Predictions of a model fitted to DFT for real and hypothetical materials (not calculations):

According to ML-DFT (r2SCAN), monoclinic Ca₃NiFe [P2₁/m] has an imaginary part of the interband dielectric function at 1.25 eV of 20.
At the ML-DFT (r2SCAN) level, tetragonal Sc₅MnGa₄ [P4/mmm] shows an imaginary part of the interband dielectric function at 1.25 eV of 28.